ML-r2SCAN+rVV10 predicts that the (1 0 0) surface plane of CdSeS (space group P2$_{1}$3, No. 198) has an ionization energy of 5.2 eV.

ML-r2SCAN with HSE06 band edges predicts that I substituting for Se in ruthenium molybdenum selenide (RuMo$_{2}$Se$_{4}$) (space group P$\bar{1}$, No. 2) (growth conditions most conducive to defect formation) (remark: further charges may be stable) has a formation energy with Fermi level in mid gap of 0.8 eV.